Values estimated by a neural network for possibly hypothetical materials (not first-principles results).

When W6TaFe5 (space group Cmmm) is calculated with ML-r2SCAN meta-GGA, the CIELAB lightness L* is 79.9.
We ran ML-r2SCAN meta-GGA on SrHf2Ru (space group Immm, No. 71) and found that its CIELAB lightness L* is 75.2.
We ran ML-r2SCAN meta-GGA on Ag3Zn7Ga2 (space group P2/m) and found that its CIELAB lightness L* is 91.3.
We ran ML-r2SCAN meta-GGA on Al16Zn7GaAg16 (space group P4/mbm, No. 127) and found that its CIELAB lightness L* is 89.3.
We ran ML-r2SCAN meta-GGA on Mg2Sc3TiAg4W4 (space group Cm) and found that its CIELAB lightness L* is 79.1.
We ran ML-r2SCAN meta-GGA on SrZrNi18Sn4 (space group C2, No. 5) and found that its CIELAB lightness L* is 81.8.
When Pd6Cu2Mg (space group C2/m) is calculated with ML-r2SCAN meta-GGA, the CIELAB lightness L* is 83.3.
We ran ML-r2SCAN meta-GGA on Sc6ZnCo5 (space group Immm, No. 71) and found that its CIELAB lightness L* is 72.9.
When Bi4PdSe2S (space group P2/m, No. 10) is calculated with ML-r2SCAN meta-GGA, the CIELAB lightness L* is 81.0.
We ran ML-r2SCAN meta-GGA on BiPd2Se2 (space group P21/m, No. 11) and found that its CIELAB lightness L* is 77.0.
When Lu4SbPIn2 (space group P-4m2) is calculated with ML-r2SCAN+rVV10, the CIELAB lightness L* is 73.2.
When HfNiPd3 (space group C2/m, No. 12) is calculated with ML-r2SCAN meta-GGA, the CIELAB lightness L* is 78.0.
We ran ML-r2SCAN meta-GGA on Pt3Ge (space group Pmmn, No. 59) and found that its CIELAB lightness L* is 80.7.
We ran ML-r2SCAN meta-GGA on TiTa3Ge2C2 (space group P3m1, No. 156) and found that its CIELAB lightness L* is 75.8.
We ran ML-r2SCAN meta-GGA on CaRuZn4Si2 (space group P4/mmm, No. 123) and found that its CIELAB lightness L* is 75.0.
When Pd6SbSe2 (space group I4mm, No. 107) is calculated with ML-r2SCAN meta-GGA, the CIELAB lightness L* is 80.9.